At the ML-r2SCAN+U level, trigonal Mn2Al2As2RhO14 in P-31c, No. 163 shows an isochoric specific heat at 298 K of 0.567 J/(g K).
At the ML-r2SCAN+rVV10 level, tetragonal Ba4In2Te2Se5 in P4/mbm, No. 127 shows an isochoric specific heat at 298 K of 0.222 J/(g K).
At the ML-r2SCAN+rVV10 level, monoclinic Sr2SnSe2S2 in P2_1/m, No. 11 shows an isochoric specific heat at 298 K of 0.321 J/(g K).
At the ML-r²SCAN level, rhombohedral Zn3CrB6PO12 in R3m, No. 160 shows an isochoric specific heat at 298 K of 0.609 J/(g K).
According to ML-r2SCAN+rVV10, orthorhombic LaTeCl in Pnma, No. 62 has an isochoric specific heat at 298 K of 0.238 J/(g K).
At the ML-r²SCAN level, Ca6AgAl2 in Immm shows an isochoric specific heat at 298 K of 0.536 J/(g K).
At the ML-r²SCAN level, trigonal KTi3S6 in P-31c, No. 163 shows an isochoric specific heat at 298 K of 0.597 J/(g K).
At the ML-r²SCAN level, tetragonal MgSc3GeN5 in I4/mcm, No. 140 shows an isochoric specific heat at 298 K of 0.610 J/(g K).
According to ML-r²SCAN, tetragonal Ba2GaO4 in I4/mmm, No. 139 has an isochoric specific heat at 298 K of 0.377 J/(g K).
According to ML-r2SCAN+rVV10, CaInSb in P21/c has an isochoric specific heat at 298 K of 0.260 J/(g K).
At the ML-r2SCAN+rVV10 level, tetragonal In2TeS4 in I4/m, No. 87 shows an isochoric specific heat at 298 K of 0.332 J/(g K).
At the ML-r2SCAN+U level, triclinic Mg5Al2S4O20 in P1, No. 1 shows an isochoric specific heat at 298 K of 0.786 J/(g K).